Machine-learning estimates, not calculations

film of HoHg(110) [Pm-3m] on LiCl(100) [Fm-3m]
functional: estimated r2SCAN+rVV10
remark: this method failed a lab check: work of separation
work of separation: 0.6 J/m2

film of Zr5Ge3(10-10) [P6_3/mcm] on Rh(100) [Fm-3m]
functional: estimated r2SCAN+rVV10
work of separation: 5.1 J/m2

film of Zr5Si3(10-10) [P6_3/mcm] on PtAl(110) [P2_13]
functional: estimated r2SCAN+rVV10
work of separation: 3.7 J/m2

film of GaP(110) [F-43m] on Sc2S3(001) [Fddd]
functional: estimated r2SCAN+rVV10
work of separation: 1.2 J/m2

film of CoGa3(100) [P4_2/mnm] on Ir3Ge7(100) [Im-3m]
functional: estimated r2SCAN+rVV10
work of separation: 2.2 J/m2

C2 Ni5Ge3(100) on Fm-3m ThP(100)
functional: estimated r2SCAN+rVV10
work of separation: 2.6 J/m2

film of W5Si3(100) [I4/mcm] on Sr2Ge(100) [Pnma]
functional: estimated r2SCAN+rVV10
remark: this method failed a lab check: work of separation
work of separation: 2.1 J/m2

film of TaGe2(10-11) [P6_222] on NiSb2(010) [Pnnm]
functional: estimated r2SCAN+rVV10
work of separation: 1.8 J/m2